Neural-network predictions (not calculations)

- BaGe₂O₅ (#64): ML-HSE06 static permittivity 13.7
- In₀.₂₅Ga₀.₇₅As/GaP interface on a (110) GaAs substrate: ML-HSE06 with spin–orbit coupling (remark: this method failed a lab check) hole barrier from the first layer into the second 0.47 eV
- LiOH in bilayer form: ML-r²SCAN+rVV10 (remark: this method failed a lab check) work of separation 0.307 J/m²
- trigonal Zr₅Te₆(101̄1) on top of tetragonal ZnSnAs₂(100): ML-r²SCAN+rVV10 (remark: this method failed a lab check) work of separation 0.79 J/m²
- As₂Mo (201̄) surface (#12): ML-r2SCAN adsorption energy of H by r2SCAN 0.01 eV
- CuZn(110)/LiF(001): ML-r²SCAN+rVV10 with HSE06 band edges electron barrier 6.29 eV
- rhombohedral As(0001) on top of tetragonal AlInP₂(100) [zincblende (110)]: ML-r²SCAN+rVV10 (remark: this method failed a lab check) work of separation 0.38 J/m²
- Zn(0001) on KBr(110) (rock salt structure): ML-r²SCAN+rVV10 with HSE06 band edges electron barrier 2.50 eV